Surrogate-model predictions

With ML-estimated r²SCAN+rVV10, we obtain for a film of Ga2O3(10-11) [R-3c] on Al2O3(01-12) [R-3c] a work of separation W_sep of 1.94 J/m2.

Calculations on a film of Pd(100) [Fm-3m] on Li3As(0001) [P63/mmc] with ML-estimated r²SCAN+rVV10 (remark: this method failed a lab check: work of separation) yield a work of separation W_sep of 1.96 J/m2.

Calculations on a film of NbIr(110) [P4/mmm] on Ge(100) [Fd-3m] with ML-estimated r²SCAN+rVV10 (remark: this method failed a lab check: work of separation) yield a work of separation W_sep of 4.19 J/m2.

With ML-estimated r²SCAN+rVV10, we obtain for a film of GaF3(01-12) [R-3c] on RbI(110) [Fm-3m] a work of separation W_sep of 0.45 J/m2.

With ML-estimated r²SCAN+rVV10, we obtain for a film of MgSe(100) [Fm-3m] on ZnS(110) [F-43m] a work of separation W_sep of 0.29 J/m2.

With ML-estimated r²SCAN+rVV10, we obtain for a film of Ti5Te4(110) [I4/m] on NbN(10-12) [P-6m2] a work of separation W_sep of 1.98 J/m2.

Calculations on Fm-3m YB12(111) on Pmmn Cu3Sn(100) with ML-estimated r²SCAN+rVV10 yield a work of separation W_sep of 3.48 J/m2.

With ML-estimated r²SCAN+rVV10, we obtain for a film of Bi3Se4(0001) [R-3m] on RbDyS2(11-20) [R-3m] (remark: this method failed a lab check: work of separation) a work of separation W_sep of 0.41 J/m2.

With ML-estimated r²SCAN+rVV10, we obtain for a film of TiSi2(111) [Fddd] on SnTe(111) [Fm-3m] (remark: this method failed a lab check: work of separation) a work of separation W_sep of 0.8 J/m2.

Calculations on a film of HfIr3(110) [Pm-3m] on ScPt(110) [Pm-3m] with ML-estimated r²SCAN+rVV10 yield a work of separation W_sep of 4.46 J/m2.

With ML-estimated r²SCAN+rVV10, we obtain for a film of PbTiO3(110) [Pm-3m] on CdF2(110) [Fm-3m] a work of separation W_sep of 1.44 J/m2.

Calculations on I4/mcm W5Si3(110) on P-4m2 Ga2AsP(100) [zincblende (110)] with ML-estimated r²SCAN+rVV10 (remark: this method failed a lab check: work of separation) yield a work of separation W_sep of 2.3 J/m2.

With ML-estimated r²SCAN+rVV10, we obtain for a film of TaP(001) [I41md] on RbF(100) [Fm-3m] (remark: this method failed a lab check: work of separation) a work of separation W_sep of 0.73 J/m2.

Calculations on Fm-3m Cs2TeCl6(110) on Fm-3m KI(110) with ML-estimated r²SCAN+rVV10 yield a work of separation W_sep of 0.28 J/m2.

With ML-estimated r²SCAN+rVV10, we obtain for a film of Ir4Si5(10-1) [P21/m] on Cr3Si(111) [Pm-3n] a work of separation W_sep of 4.13 J/m2.

With ML-estimated r²SCAN+rVV10, we obtain for Sr(001) on top of Ca-terminated orthorhombic perovskite-structured CaSnO3(010) (remark: this method failed a lab check: a work of adhesion's change between two substrates) a work of separation W_sep of 1.1 J/m2.